# A fitted model's guesses for real and hypothetical materials (not calculations)

Crystal  Symmetry  System  Functional  Remark  Transition level above valence band (0/-1) [eV]
TcTaSrKO6  Cmmm, No. 65  Li_Sr  ML-HSE06  further charges may be stable  0.26
TiTh7HfRb14S25  P-1, No. 2  S_Th  ML-r²SCAN+rVV10 with HSE06 band edges  further charges may be stable  1.50